Neural-network predictions for real and hypothetical materials (not calculations)

compound, symmetry, system, theory, result
Mn2NbO6, P42nm, -, ML-r2SCAN+U, largest local moment 3.14 μB
La4AsPt6Se6, "P-6m2, No. 187", -, ML-r2SCAN+rVV10, imaginary part of the interband dielectric function at 1.25 eV 10.0
praseodymium scandium silicide (PrSc2Si4), "Immm, No. 71", -, ML-DFT-r2SCAN, imaginary part of the interband dielectric function at 1.5 eV 22.3
Ba3S2P4, "C2/c, No. 15", temperature: 300 K, ML-r2SCAN+rVV10, polycrystalline lattice thermal conductivity (100 nm grain size) 0.97 W/(m·K)